Estimates, from a fitted model

Columns: ML-estimated C11 [GPa]; ML-estimated volume modulus [GPa]; ML-estimated thermal conductivity [W/(m K)]; ML-estimated Debye temperature [kelvins]
Pb0.02Sn0.98: 69 49.6 36.0 195
Au5SiB2: 183 145 23.1 181
YbGa5Ni: 156 90 35.6 293
Ba(HSe)2: 31.7 19.0 2.01 159
FClO3: 13.4 9.3 1.61 192
ErAlAu2: 153 117 21.4 178
Tb(GeAg)2: 140 88 30.1 277
Cr0.03Mn0.97S: 94 62 3.79 311
MoErV [#229]: 155 111 14.0 231
Ag2HgCl4: 35.4 27.9 0.374 108
GeAu: 117 95 37.7 182
Ni3Au: 229 180 77 317
Ca5P3S12F: 68 44.6 1.21 327
ScSF [#129]: 161 90 5.01 461
Co0.98Fe1.9095Zn0.1005O4: 246 180 7.3 527
FeTiNb: 263 179 15.0 385
Bi0.8Ni3.16Rh3.16Mo0.88: 292 210 14.8 321
Al0.8Co5.8144Mn0.5056W0.88: 291 212 17.3 456
Ir5Ru4: 617 332 97 460
Sc2SiMo5: 318 186 16.4 414
HoOs2B2C: 390 254 18.9 355
Cu0.95Au0.05: 177 146 271 328
BaCu5Ir2O10: 214 131 2.40 314